These notes report only estimates from a machine-learned model of what the named methods would give, not calculations or measurements. Some random noise has been added.

Surrogate r2SCAN | the Al (fcc)/Si(110) heterointerface hosting an interstitial Cr atom (remark: an idealized interface) | segregation energy | -1.58 eV
As for the Ta (bcc)/Ge(111) heterointerface hosting Ru at an interstitial site (remark: an idealized interface), the best-site segregation energy (interface minus semiconductor interior) with surrogate r2SCAN comes out at -2.2 eV.
For the segregation energy per dopant atom for Zr5Ge3 on Si(111) with one Cl atom in an interstitial position at the interface (remark: an idealized interface), the surrogate r2SCAN value is -4.5 eV.
We report the surrogate HSE06 pairing energy (isolated neutral defects minus neutral pair, positive if bound) for a single Nb interstitial with F at an interstitial site as its nearest neighbour in silicon as 0.8 eV.
Result for the V(110)/rutile-type TiO2(100) junction incorporating an amount of Cl equivalent to 1/4 ML (remark: not checked against measurements), surrogate r2SCAN level, separation energy per unit area (after relaxation, impurity kept on the side that minimizes the energy): 1.2 J/m².
Surrogate r2SCAN | ScCu on Si(001) with a substitutional Be atom at the interface (remark: an idealized interface) | dopant segregation energy (best interface site relative to the semiconductor interior, negative if the interface is preferred) | about -2.1 eV
Going by surrogate HSE06, the complex binding energy (sum of the two neutral formation energies minus that of the neutral pair) for a pair of adjacent defects in SiGe, ordered as zinc blende (the real alloy is random) comprising O on the Ge sublattice and the B_i defect should be 4.5 eV.
If you need the interface segregation energy (lowest-energy interface site minus semiconductor bulk site) for a single Hf interstitial sitting between the AuZn film and the Ge(001) surface (remark: an idealized interface), surrogate r2SCAN gives about -2.11 eV.
Going by surrogate r2SCAN+rVV10, the relaxed separation work for Ni(001) on Y2SiO5(-111) (X2 oxyorthosilicate structure) with Cl at a coverage of 2/3 ML where the two meet (remark: this method failed a lab check: a work of adhesion's change between two substrates) should be about 1.02 J/m².
With exchange and correlation described by surrogate HSE06, the pair binding energy (neutral charge states, negative if unbound) for GaAs (F-43m) containing the Zr interstitial and a single Ti interstitial as nearest neighbours is about 0.7 eV.
For K(110) on TaN-ended TaN(10-11) (tungsten carbide structure) with 5.7 Cl atoms per square nanometre between them (remark: this method has passed no lab check, and failed one on pairs that react), surrogate r2SCAN+rVV10 gives the separation energy per unit area (after relaxation, impurity kept on the side that minimizes the energy) as 0.65 J/m².
The surrogate r2SCAN+rVV10 data give the relaxed work of separation (impurity left on the energetically preferred surface) for a layer of Al(111) on a substrate of B-ended aluminium diboride-type AlB2(0001) with Cl at an areal density of 8.6 nm^-2 sandwiched between them (remark: this method has passed no lab check, and failed one on pairs that react) as 0.8 J/m2.
